## Sc₂Pt₃Ru (P6₃/mmc, No. 194)
ML-r2SCAN results
bulk modulus B0: 199 GPa

## MgIrO₃ (P6₃mc, No. 186)
ML-r2SCAN results
bulk modulus B0: 168 GPa

## VTaGaC (P-6m2, No. 187)
ML-r2SCAN results
bulk modulus B0: 195 GPa

## Ga₄SbAs₃ (Pmn2₁, No. 31)
ML-r²SCAN+rVV10 results
bulk modulus B0: 68 GPa